Surrogate-model predictions

Within ML-estimated r2SCAN+rVV10, Pm-3m Cu3Au(110) on I-42d CuAlTe2(110) (remark: this method failed a lab check: work of separation) is found to have a work of separation (WoS) of 1.39 J/m². an α-Pt2Si (101)/hexagonal MoC (10-11) stack was studied in ML-estimated r2SCAN+rVV10, where its work of separation (WoS) equals 3.08 J/m².